Machine-learning estimates, not calculations

{"formula": "hexagonal MoSe2(0001)/cubic AlAs(110) interface", "xc": "estimated r2SCAN+rVV10", "work per unit area to separate the interface into two free surfaces [J/m2]": 0.26}